Properties predicted by machine learning for possibly hypothetical materials:

CsRbPbCl4 (Fm-3m) | ML-r2SCAN+rVV10 | splitting between the lowest and second-lowest conduction bands: 0.10 eV
C5H5ClN2 (P21/c) | ML-r2SCAN+rVV10 | splitting between the lowest and second-lowest conduction bands: 0.00 eV
B2SF4 (P42/mnm) | ML-DFT (r2SCAN) | splitting between the lowest and second-lowest conduction bands: 0.07 eV
C4H5N3O (P21/c) | ML-r2SCAN+rVV10 | splitting between the lowest and second-lowest conduction bands: 0.01 eV
CrN2H2 (P63/mmc) | ML-r2SCAN+rVV10 | splitting between the lowest and second-lowest conduction bands: 0.07 eV
ZnGe2Br6 (P4/m) | ML-r2SCAN+rVV10 | splitting between the lowest and second-lowest conduction bands: 0.13 eV
Bi2AuSbS5 (Cmc21) | ML-DFT (r2SCAN) | splitting between the lowest and second-lowest conduction bands: 0.23 eV
C6H5NO5Se (P-1) | ML-r2SCAN+rVV10 | splitting between the lowest and second-lowest conduction bands: 0.09 eV
MgTeO3 (C2) | ML-DFT (r2SCAN) | splitting between the lowest and second-lowest conduction bands: 0.38 eV
Se8H8ClLuO (P-31c) | ML-r2SCAN+rVV10 | splitting between the lowest and second-lowest conduction bands: 0.02 eV
K2Se5 (P2) | ML-r2SCAN+rVV10 | splitting between the lowest and second-lowest conduction bands: 0.21 eV
Fr2Li2CeTe4 (C2/m) | ML-r2SCAN+rVV10 | splitting between the lowest and second-lowest conduction bands: 0.07 eV
Rb2GaP3O10 (P21/c) | ML-DFT (r2SCAN) | splitting between the lowest and second-lowest conduction bands: 0.79 eV
BaAl4Tl2Hg3Se11 (P4mm) | ML-DFT (r2SCAN) | splitting between the lowest and second-lowest conduction bands: 0.30 eV
C20H12Cl2N2 (P-1) | ML-r2SCAN+rVV10 | splitting between the lowest and second-lowest conduction bands: 0.10 eV
Rb3AcBi2S6 (C2/m) | ML-r2SCAN+rVV10 | splitting between the lowest and second-lowest conduction bands: 0.54 eV
Na2LiIrBr6 (R3) | ML-DFT (r2SCAN) | splitting between the lowest and second-lowest conduction bands: 0.12 eV
Ca2IrN6Cl4 (P-3m1) | ML-r2SCAN+rVV10 | splitting between the lowest and second-lowest conduction bands: 2.16 eV
Ba3Mg3P2I2Cl4 (P-1) | ML-r2SCAN+rVV10 | splitting between the lowest and second-lowest conduction bands: 0.26 eV
Rb2TeSeS2 (C2/c) | ML-r2SCAN+rVV10 | splitting between the lowest and second-lowest conduction bands: 0.17 eV
C9H5ClN2OS (P-1) | ML-r2SCAN+rVV10 | splitting between the lowest and second-lowest conduction bands: 0.06 eV
SrMg3SiN4 (I41/a) | ML-DFT (r2SCAN) | splitting between the lowest and second-lowest conduction bands: 0.44 eV
RbCsCuAs (P21/m) | ML-r2SCAN+rVV10 | splitting between the lowest and second-lowest conduction bands: 0.45 eV
CsCuAu2S2 (C2/m) | ML-r2SCAN+rVV10 | splitting between the lowest and second-lowest conduction bands: 0.56 eV